A fitted model's guesses (not simulated directly):

## film of tetragonal BaTe3(100) on cubic CaF2(111)
ML-r2SCAN+rVV10 with HSE06 band edges results
valence offset (film less substrate): 4.4 eV

## MgPt5Al in P63/mmc
ML-DFT-r2SCAN results
energy of formation: -0.7 eV/atom

## monolayer PtSe2 on RuAl(110)
ML-r2SCAN+rVV10 with HSE06 band edges results
remark: this method failed a lab check
electron barrier: 1.1 eV

## VRh on Si(110)
ML-r2SCAN with HSE06 band edges results
remark: this method failed a lab check
electron barrier: 0.6 eV

## monoclinic AuAg2Ca6N (10-2) in No. 14
ML-DFT-r2SCAN results
adsorption energy of H by r2SCAN: -0.8 eV

## orthorhombic AlCuTeS (102) in No. 24
ML-DFT-r2SCAN results
surface energy: 0.4 J/m2

## tetragonal ScMn2Si9 in No. 123
ML-DFT-r2SCAN results
shear modulus: 107 GPa

## junction between β-Al1.5Ga0.5O3 and β-Ga2O3 (substrate: β-Al0.5In0.25Ga1.25O3(001))
an ML model of a dielectric-dependent hybrid+SOC results
remark: this method failed a lab check
hole barrier from the first layer into the second: -0.3 eV

## bilayer LuBr(OH)2 (group 62)
ML-r2SCAN+rVV10 results
remark: this method failed a lab check
work of separation: 0.75 J/m²

## orthorhombic BeCrNdB3 in No. 65
ML-DFT-r2SCAN results
shear modulus: 140 GPa

## tetragonal ordered Hg0.5Zn0.5Se (110) in No. 122, from the bulk band edges
ML-DFT-HSE06 results
ionization energy: 6.0 eV

## monolayer GeS in contact with Cr(110)
ML-r2SCAN+rVV10 with HSE06 band edges results
remark: this method failed a lab check
electron barrier: 1.2 eV